amorphous calcium-gallium-boron (70 at.% Ca, 5 at.% Ga and 25 at.% B) by ML-r2SCAN (remark: a learned potential made the glass; the modulus is about 15% above a fully relaxed glass's) => modulus of elasticity in tension 22 GPa
O6 Pt2 Sn1 [I4/m] by ML-r²SCAN, quasi-harmonic to first order => direction-averaged linear expansion coefficient αL(300 K) computed with the r2SCAN functional 5 10⁻⁶/K